# Surrogate-model predictions for real and hypothetical materials

| Crystal | Space group | Theory | Young's modulus [GPa] |
|---|---|---|---|
| tetragonal Ba4La4Ga8Si3Ge | I4/mmm, No. 139 | ML-DFT (r2SCAN) | 78 |